A fitted model's guesses for materials that may not exist (not calculations)

At the ML-r²SCAN+rVV10 level, P20H22CuN4O8 [P-1] shows a ρ of 1.9 g/cm³.
At the ML-r²SCAN shifted to the HSE06 gap level, NaBa4V3O12 [Im-3m] shows an estimated E_onset − E_g of 0.21 eV.
At the ML-DFT-r2SCAN level, Ca2MgBe3Pd3O12 [P4122] shows a vibrational Helmholtz energy A_vib at 50 K of 83 meV/atom.
At the ML-r²SCAN+U shifted to the HSE06 gap level, Fe3Sc3Sb2O16 [P1] shows a direct contribution to the absorption coefficient at 589 nm of 5 per μm.
At the ML-r²SCAN+U level, Ra2VO4 [P21/c] shows a vibrational Helmholtz energy A_vib at 50 K of 49 meV/atom.
At the ML-r²SCAN+rVV10 level, Ba4Mg4SnSe8S [P63/m] shows a hole eff. mass (ab plane) of 3 m₀.
According to ML-DFT-HSE06, CuHf2O5 [C2/c] has a μ_0M of 0.00 T.
At the ML-DFT-r2SCAN level, NaAlGe2O6 [C2/c] shows a band center of the strongest IR absorption of 746 1/cm.
At the ML-r²SCAN+rVV10 level, CsNd2Au3Te5 [Cmcm] (remark: 4f levels left out) shows an estimated V(dE_g/dV) of 2.4 eV.
At the ML-r²SCAN + SOC level, Sr5Si2P6 [Pbam] shows a magnitude of the conduction-band spin splitting of 0 meV.
At the ML-r²SCAN with HSE06 band edges level, sulfur on the fluorine site in LiSrOF [Pnma] (Δμ at the growth limit of lowest defect ΔH_f) (remark: further charges may be stable) shows an energy of formation for net charge 0 with the electron chemical potential at the VBM of 2.7 eV.
At the ML-r²SCAN+rVV10 shifted to the HSE06 gap level, RbAlTe2 [C2/c] shows a long-wavelength refractive-index anisotropy of 0.08.